About these data: all values are estimated by a machine-learned model of the named method and are neither calculated nor measured. Some random noise has been added.

ML-predicted r2SCAN+rVV10 puts the film-substrate work of separation (including relaxation, with the impurity remaining on the surface where it is more stable) for the interface between Cd(0001) and ReB2(10-10) (rhenium diboride structure) containing 2.8e14 atoms/cm² of P (remark: this method has passed no lab check, and failed one on pairs that react) at 1.8 J/m2.
In ML-predicted r2SCAN, the interfacial dopant segregation energy associated with the Lu5Si3/Si(001) heterointerface hosting an interstitial B atom (remark: an idealized interface) is about -3.4 eV.
For the work of separation (relaxed, with the impurity staying on whichever surface gives the lower energy) of Sr(001) deposited over 2.9 atoms of F per square nanometre on orthorhombic perovskite-type LaScO3(100) (remark: not checked against measurements), ML-predicted r2SCAN yields 1.09 J/m2.
This section concerns the first-neighbour pair formed by an interstitial F atom and a vacancy left by a missing Zn atom in zinc-blende ZnTe, whose neutral complex binding energy in ML-predicted HSE06 is about 1.3 eV.
ML-predicted r2SCAN puts the relaxed film-substrate work of separation for Zn(0001)/TiO2(110) (rutile structure) with an amount of B equivalent to 0.38 ML between film and substrate (remark: not checked against measurements) at 0.5 J/m2.
Question: For a pair of adjacent defects in InGaZnO4 (P2/m) comprising Sb at a site normally held by O and B occupying one Ga site, what is the binding energy (cost of moving the two defects far apart, all species neutral) in ML-predicted HSE06? Answer: 1.1 eV.
Method: ML-predicted r2SCAN; property: interface segregation energy (lowest-energy interface site minus semiconductor bulk site); structure: MoNi4 (relaxed from COD 1523776) on Ge(001) with interstitial Mn at the interface (remark: an idealized interface); value: about -2.29 eV.
Applied to the Mo(110)-on-N-ended ε-Fe2N-type Ta2N(11-21) interface carrying Cl impurities at 4.9e14 cm⁻² (remark: this method has passed no lab check, and failed one on pairs that react), ML-predicted r2SCAN+rVV10 gives the impurity-modified work of separation as 0.6 J/m².
For TiN(001) in contact with CrB-type VB(111) across an interface containing H at a coverage of 0.21 ML (remark: this method has passed no lab check, and failed one on pairs that react), the relaxed interfacial work of separation expected from ML-predicted r2SCAN+rVV10 is about 1.0 J/m².
For amorphous Dy2O3 on SiGe(001) with Zn occupying one Si site at the interface (remark: an idealized interface; a learned potential made the glass), ML-predicted r2SCAN gives the energy of segregation (dopant at the optimal interface site minus dopant in the semiconductor) as -0.7 eV.
We report the ML-predicted r2SCAN interface segregation energy for the O_i defect at the plane of contact between Ag (fcc) and Ge(111) (remark: an idealized interface) as -0.5 eV.
The ML-predicted r2SCAN relaxed separation energy per unit area for Al3Sc(111) in contact with VSi-ended A15-type V3Si(001) across an interface containing 0.90 ML of F (remark: not checked against measurements) is 0.4 J/m².
In ML-predicted r2SCAN, the separation energy per unit area (after relaxation, impurity kept on the side that minimizes the energy) associated with Cu(111) on Ti-ended TiB2(0001) (aluminium diboride structure) with 9.8e14 atoms/cm² of B where the two meet (remark: not checked against measurements) is 3.6 J/m2.
Based on ML-predicted r2SCAN, the separation energy per unit area (after relaxation, impurity kept on the side that minimizes the energy) for Pt(001)/thortveitite-type Y2Si2O7(110) with C at a dose of 7.6e14 cm^-2 between film and substrate (remark: not checked against measurements) is estimated at about 0.44 J/m².
The neutral-state binding energy for vanadium at a site normally held by Ge in the first coordination shell of a single Fe interstitial in SiGe, according to ML-predicted HSE06, is about 1.8 eV.
